Machine-learning estimates, not calculations

NaCl-type ThGe (100) deposited on D0a TaNi3 (010); estimated r²SCAN+rVV10; work of interfacial separation: 4.32 J/m²
P63/mmc V2AlC(10-10) on I-42m Cu2ZnGeSe4(101); estimated r²SCAN+rVV10 (remark: this method failed a lab check: work of separation); work of interfacial separation: 1.58 J/m²
I-43d Cu15Si4(110) on P21/c Pt5Se4(001); estimated r²SCAN+rVV10; work of interfacial separation: 2.11 J/m²
Fd-3m Fe3O4(100) on C2/m Ga2O3(100); estimated r²SCAN+rVV10 (remark: this method failed a lab check: work of separation); work of interfacial separation: 1.57 J/m²
Fm-3m PaAs(100) on Pm-3m NiAl(111); estimated r²SCAN+rVV10; work of interfacial separation: 2.72 J/m²
rhombohedral As (0001) deposited on SiO2 (101) [P4_12_12]; estimated r²SCAN+rVV10 (remark: this method failed a lab check: work of separation); work of interfacial separation: 1.23 J/m²
orthorhombic NiSi (111) deposited on rhombohedral Ti5Al2C3 (0001); estimated r²SCAN+rVV10; work of interfacial separation: 4.42 J/m²
tetragonal PdHg (110) deposited on WC-type MoP (10-11); estimated r²SCAN+rVV10; work of interfacial separation: 2.58 J/m²